Predictions of a model fitted to DFT for known or invented materials

ML-r²SCAN run on Ru3S [P312], neutral Ru vacancy, Ru-rich finished: defect formation energy = 0.77 eV
ML-r2SCAN, quasi-harmonic to first order run on Sc₁₀La₄Si₂Ge₃Sb₄ [P6̄2m] finished: αV/3 at 300 K (r2SCAN) = 10.8 ×10⁻⁶ K⁻¹